Estimates, from a fitted model

# ML-estimated atomic volume Ω [Å³ per atom]; ML-estimated highest phonon frequency [meV]; ML-estimated isotropic shear modulus [GPa]; ML-estimated formation energy [eV/at.]; ML-estimated bulk modulus [GPa]
Ba₂CaRhSe₆ 27 31.5 19.2 -1.42 45.9
PH₈IO 14.2 388 4.50 -0.35 7.5
K₅Na₂NdF₁₀ 17.0 50.8 17.3 -3.30 34.7
SmAl₂Pd₂ 18.5 37.7 29.5 -0.91 107
K3Na8MgS6C2O36 14.0 186 16.6 -1.73 35.5
Zr₃NF₉ 12.6 93.2 42.1 -3.75 94
BaNF 19.1 151 21.7 -2.32 50.0
SrLaZn₃GaO₇ 13.5 86.4 46.6 -2.47 117